Properties predicted by machine learning for real and hypothetical materials (not calculations):

ML-r2SCAN+rVV10 with HSE06 band edges run on In(110) (I4/mmm)/Sb2S3(100) (Pnma) (remark: this method failed a lab check) finished: electron barrier = 0.30 eV
ML-r2SCAN meta-GGA run on CaAuZn2 [Cmcm, orthorhombic] finished: resistivity at 300 K = 18.1 μΩ cm